{"compound": "LaZn/GaSb (100) stack", "method": "ML-r2SCAN", "interface energy [J m⁻²]": -1.52}
{"compound": "Nb3Au on ZnO(000-1)", "method": "ML-r2SCAN", "interface energy [J m⁻²]": -1.21}
{"compound": "LaIr₂/diamond (111) stack", "method": "ML-r2SCAN", "interface energy [J m⁻²]": 3.74}
{"compound": "Sr₅Ge₃/InGaAs₂ (110) stack", "method": "ML-r2SCAN", "interface energy [J m⁻²]": -0.56}
{"compound": "Nb5Sb4 on BP(001)", "method": "ML-r2SCAN", "interface energy [J m⁻²]": 1.35}
{"compound": "Sb/diamond (100) stack", "method": "ML-r2SCAN", "interface energy [J m⁻²]": 4.17}
{"compound": "YNi/β-Ga₂O₃ (001) stack", "method": "ML-r2SCAN", "interface energy [J m⁻²]": -4.31}
{"compound": "HfRh₃/BAs (110) stack", "method": "ML-r2SCAN", "interface energy [J m⁻²]": 0.77}
{"compound": "WN on InGaAs2(001)", "method": "ML-r2SCAN", "interface energy [J m⁻²]": -0.84}
{"compound": "LaPd5 on β-Ga2O3(100)", "method": "ML-r2SCAN", "interface energy [J m⁻²]": -0.43}
{"compound": "NbSi₂/AlSb (001) stack", "method": "ML-r2SCAN", "interface energy [J m⁻²]": 1.61}
{"compound": "NbNi₃/AlP (110) stack", "method": "ML-r2SCAN", "interface energy [J m⁻²]": 0.89}
{"compound": "La₂Ni₃/Ge (110) stack", "method": "ML-r2SCAN", "interface energy [J m⁻²]": -1.61}
{"compound": "Er₅Ga₃/AlGaAs₂ (001) stack", "method": "ML-r2SCAN", "interface energy [J m⁻²]": -1.11}
{"compound": "PdCu₃/4H-SiC (0001̄) stack", "method": "ML-r2SCAN", "interface energy [J m⁻²]": 1.29}
{"compound": "Gd₃Si₅/Ga₂AsSb (001) stack", "method": "ML-r2SCAN", "interface energy [J m⁻²]": 0.04}
{"compound": "Co/InAs (100) stack", "method": "ML-r2SCAN", "interface energy [J m⁻²]": 1.71}
{"compound": "La/GaP (110) stack", "method": "ML-r2SCAN", "interface energy [J m⁻²]": -3.15}
{"compound": "ScGa₃/CdTe (001) stack", "method": "ML-r2SCAN", "interface energy [J m⁻²]": 0.16}
{"compound": "Pt₅Ga₃/InP (100) stack", "method": "ML-r2SCAN", "interface energy [J m⁻²]": 0.49}
{"compound": "Pt3Sn on AlSb(001)", "method": "ML-r2SCAN", "interface energy [J m⁻²]": -0.84}
{"compound": "ScAu/In₂AsP (001) stack", "method": "ML-r2SCAN", "interface energy [J m⁻²]": -0.26}
{"compound": "MoSi₂/InP (100) stack", "method": "ML-r2SCAN", "interface energy [J m⁻²]": 1.75}
{"compound": "Gd on InAlP2(001)", "method": "ML-r2SCAN", "interface energy [J m⁻²]": -3.13}
{"compound": "YZn/H-terminated diamond (110) stack", "method": "ML-r2SCAN", "interface energy [J m⁻²]": 0.14}
{"compound": "MoNi4 on InAlAs2(001)", "method": "ML-r2SCAN", "interface energy [J m⁻²]": 0.74}
{"compound": "Ta/AlGaN₂ (101̄0) stack", "method": "ML-r2SCAN", "interface energy [J m⁻²]": 0.42}
{"compound": "VRh/GaSb (110) stack", "method": "ML-r2SCAN", "interface energy [J m⁻²]": 0.29}
{"compound": "Er₃Si₅/diamond (100) stack", "method": "ML-r2SCAN", "interface energy [J m⁻²]": 3.60}
{"compound": "Ti₃Au/Ge (100) stack", "method": "ML-r2SCAN", "interface energy [J m⁻²]": 0.05}
{"compound": "YCu5 on AlP(001)", "method": "ML-r2SCAN", "interface energy [J m⁻²]": 0.34}
{"compound": "TiIr/GaP (110) stack", "method": "ML-r2SCAN", "interface energy [J m⁻²]": 0.60}